Output of a DFT surrogate for materials that may not exist.

ML-DFT-r2SCAN run on monoclinic Cu6ZnGa3 (P21/m, no. 11) finished: plasma frequency = 7.42 eV
ML-r²SCAN with HSE06 band edges run on ZnBe2Se3 (Cc), interstitial H, in the growth that favours it most (remark: further charges may be stable) finished: formation energy with Fermi level in mid gap = 2.20 eV
ML-DFT-r2SCAN run on trigonal ordered CsSe0.5S0.5 (P31m, no. 157), (10-10) slab, from the bulk band edges finished: ionization energy = 3.11 eV
ML-HSE06 + spin-orbit coupling run on AlP0.9375Sb0.0625/Si0.5625Ge0.4375 on Si0.25Ge0.75(110) (remark: this method failed a lab check) finished: electron barrier from the first layer into the second = 0.11 eV
ML-r²SCAN with HSE06 band edges run on ZnTe(110)–TiRe interface (remark: this method failed a lab check) finished: electron barrier = 0.94 eV
ML-DFT-r2SCAN run on monoclinic La2CrRuO6 (P21/c, no. 14) (remark: without LO-TO splitting) finished: highest zone-center phonon = 665 cm⁻¹
ML-DD-RSH-CAM run on triclinic C6H12S2 (P-1, no. 2), H vacancy defect (Vac_H) (remark: further charges may be stable) finished: transition level above valence band (+1/0) = 1.69 eV
ML-DFT-r2SCAN run on rhombohedral ordered Ba0.5Ca0.5S (R-3m, no. 166) finished: electronic permittivity by r2SCAN = 4.55
ML-r²SCAN+U run on trigonal W3Ti2O13 (P31m, no. 157) finished: shear modulus = 37.3 GPa
ML-r²SCAN+rVV10 run on amorphous SnO2/Ga2O3-doped In2O3 (18.2 mol% SnO2 and 5.5 mol% Ga2O3) (remark: a learned potential made the glass) finished: density = 6.80 g/cm³
ML-r²SCAN+U+rVV10 run on monoclinic Ca10MnHgBr24 (Cm, no. 8) finished: estimated band gap = 2.29 eV
ML-r²SCAN+rVV10 run on Rh(001) on Al-ended Ti2AlC(0001) (211 MAX structure) (remark: this method failed a lab check) finished: work of separation = 5.39 J/m²
ML-DFT-r2SCAN run on tetragonal Y2RuGeC (P4/mmm, no. 123) finished: formation energy = -0.56 eV per atom
ML-r²SCAN+rVV10 run on Rh(001) on Sr-ended SrHfO3(101) (orthorhombic perovskite structure) (remark: this method failed a lab check) finished: work of separation = 1.42 J/m²
ML-DFT-r2SCAN run on a-Si0.76Sc0.19Nb0.05O1.01N0.62 (remark: a learned potential made the glass) finished: formation energy = -2.26 eV/atom
ML-DFT-HSE06 run on monoclinic ordered RbSiTe0.125Se0.875S3 (C2/m, no. 12) finished: estimated band gap = 2.68 eV
ML-r²SCAN+rVV10 with HSE06 band edges run on ML SnSe supported on Pd(110) (remark: this method failed a lab check) finished: electron barrier = 0.75 eV
ML-r²SCAN+rVV10 run on monolayer PtTe2 on HfSiS finished: unrelaxed work of separation = 0.32 J/m²
ML-r²SCAN+rVV10 run on K(110) on a LiAlO2(100) substrate (remark: this method failed a lab check) finished: work of separation = 0.20 J/m²
ML-r²SCAN+rVV10 on a learned potential's paths run on HfSiN6 (Pm), N migration by the interstitial mechanism, path: the easiest finished: migration barrier = 1.02 eV
ML-DFT-r2SCAN run on tetragonal Co2Be3Si (P4mm, no. 99) finished: estimated band gap = 0.00 eV
ML-DFT-HSE06 run on triclinic C22H32F12N8P2Pd (P-1, no. 2) finished: estimated band gap = 4.06 eV
ML-r²SCAN+rVV10 run on RbDy3Se5 (Pc) (remark: 4f levels left out) finished: estimated band gap = 1.72 eV
ML-r²SCAN+rVV10 with HSE06 band edges run on AlSb(100) covered by Nb3Te4(10-10) (remark: this method failed a lab check) finished: electron barrier = 0.97 eV